Within ML-r2SCAN+rVV10, amorphous Te22.6La8.3Ti3.8O65.3 (remark: a learned potential made the glass) is found to have a mass density of 5.48 g/cm³.
Within ML-r2SCAN+rVV10, amorphous GeSiTe (atomic ratio Ge:Si:Te = 6:11:83) (remark: a learned potential made the glass) is found to have a mass density of 5.22 g/cm³.
Within ML-r2SCAN+rVV10, amorphous GeAsSbSe (atomic ratio Ge:As:Sb:Se = 16:24:23:37) (remark: a learned potential made the glass) is found to have a mass density of 5.03 g/cm³.
Within ML-r2SCAN+rVV10, amorphous GeSiTeSe (atomic ratio Ge:Si:Te:Se = 11:7:17:65) (remark: a learned potential made the glass) is found to have a mass density of 4.33 g/cm³.
amorphous Zn23.2In11.2Sn8.6O57.1 was studied in ML-r2SCAN+rVV10 (remark: a learned potential made the glass), where its mass density equals 6.27 g/cm³.
amorphous In13Ge10Te77 was studied in ML-r2SCAN+rVV10 (remark: a learned potential made the glass), where its mass density equals 5.67 g/cm³.
amorphous Nb17.9La9.3Si4.8O68.1 was studied in ML-r2SCAN+rVV10 (remark: a learned potential made the glass), where its mass density equals 4.84 g/cm³.
Within ML-DFT (r2SCAN), amorphous FeSnB (atomic ratio Fe:Sn:B = 70:13:17) (remark: a learned potential made the glass) is found to have a mass density of 7.55 g/cm³.